SrCuScSe2O (Cmcm), substitutional F on the Se site, at the allowed chemical potentials that minimize its formation energy
functional: ML-r2SCAN with HSE06 band edges
remark: further charges may be stable
E_form (E_F at midgap): 1.78 eV

MgCd4S5 (I-4), substitutional N on the S site, at the allowed chemical potentials that minimize its formation energy
functional: ML-r2SCAN+rVV10 with HSE06 band edges
remark: further charges may be stable
E_form (E_F at midgap): 2.80 eV

Na4PbS4 (P-421c), Na on the Pb site, at the allowed chemical potentials that minimize its formation energy
functional: ML-r2SCAN+rVV10 with HSE06 band edges
remark: further charges may be stable
E_form (E_F at midgap): 2.05 eV

CsTeSe3 (P21/c), substitutional Sb on the Se site, at the allowed chemical potentials that minimize its formation energy
functional: ML-r2SCAN+rVV10 with HSE06 band edges
remark: further charges may be stable
E_form (E_F at midgap): 0.79 eV

AgBe2GaS4 (I-42m), substitutional Al on the Be site
functional: an ML model of the study of a defect (r2SCAN, against HSE06's band edges)
remark: further charges may be stable
defect formation energy for a midgap Fermi level, minimized over the allowed atomic chemical potentials: 0.54 eV

Ca5MnS6 (C2/m), substitutional F on the S site, at the allowed chemical potentials that minimize its formation energy
functional: ML-r2SCAN+rVV10 with HSE06 band edges
remark: further charges may be stable
E_form (E_F at midgap): 0.82 eV

Na3BP2 (P21/c), substitutional Mg on the Na site, at the allowed chemical potentials that minimize its formation energy
functional: ML-r2SCAN with HSE06 band edges
remark: further charges may be stable
E_form (E_F at midgap): 1.01 eV

Ca2NbN3 (C2/c), interstitial Ca, in the growth that favours it most
functional: ML-r2SCAN with HSE06 band edges
remark: further charges may be stable
E_form (E_F at midgap): 2.12 eV

Sr2YTaO6 (strontium yttrium tantalate) (P21/c), interstitial H, at the allowed chemical potentials that minimize its formation energy
functional: ML-r2SCAN with HSE06 band edges
remark: further charges may be stable
E_form (E_F at midgap): 0.79 eV

CdGaAsSe (R3m), vacancy on the Cd sublattice
functional: an ML model of the study of a defect (r2SCAN+rVV10, against HSE06's band edges, with one trapped carrier's self-interaction removed)
remark: further charges may be stable
defect formation energy for a midgap Fermi level, minimized over the allowed atomic chemical potentials: 1.50 eV

Cu2InAlSeS3 (P1), substitutional F on the Se site
functional: an ML model of the study of a defect (r2SCAN, against HSE06's band edges)
remark: further charges may be stable
defect formation energy for a midgap Fermi level, minimized over the allowed atomic chemical potentials: 1.59 eV

KGaTeS (I212121), vacancy on the S sublattice, at the allowed chemical potentials that minimize its formation energy
functional: ML-r2SCAN with HSE06 band edges
remark: further charges may be stable
E_form (E_F at midgap): 1.27 eV

Zn2CuNiO4 (P1), substitutional Li on the Zn site, at the allowed chemical potentials that minimize its formation energy
functional: ML-r2SCAN with HSE06 band edges
remark: further charges may be stable
E_form (E_F at midgap): 0.35 eV

MoSeS (molybdenum sulfide selenide) (R3m), substitutional N on the S site, at the allowed chemical potentials that minimize its formation energy
functional: ML-r2SCAN+rVV10 with HSE06 band edges
remark: further charges may be stable
E_form (E_F at midgap): 1.10 eV

SrC4O4 (strontium squarate) (P-42m), interstitial H
functional: an ML model of the study of a defect (r2SCAN+rVV10, against HSE06's band edges, with one trapped carrier's self-interaction removed)
remark: further charges may be stable
defect formation energy for a midgap Fermi level, minimized over the allowed atomic chemical potentials: 1.50 eV

CsAgSe4 (P212121), F on Se's site, in the growth that favours it most
functional: ML-r2SCAN+rVV10 with HSE06 band edges
remark: further charges may be stable
E_form (E_F at midgap): 1.36 eV